Estimated by a model fitted to DFT

monoclinic Ta2Se3 (10-1)/CsCl-type TbZn (110) / surrogate r2SCAN+rVV10 / interfacial work of separation 1.77 J/m2
Ce (111)/Ti-terminated Ti2GaC (0001) interface / surrogate r2SCAN+rVV10 (remark: this method has passed no lab check, and failed one on pairs that react) / interfacial work of separation 3 J/m2
rock-salt PaAs (100)/zinc-blende ZnTe (100) / surrogate r2SCAN+rVV10 (remark: this method failed a lab check: work of separation) / interfacial work of separation 0.77 J/m2
palmierite-type Ba3V2O8 (0001)/orthorhombic CaSc2O4 (001) / surrogate r2SCAN+rVV10 / interfacial work of separation 0.79 J/m2